Estimated by a model fitted to DFT

Within ML-r2SCAN+rVV10, the cubic Fe<sub>3</sub>Al(111)/hexagonal YSi<sub>2</sub>(11-20) interface is found to have an interfacial work of separation of 3.45 J/m².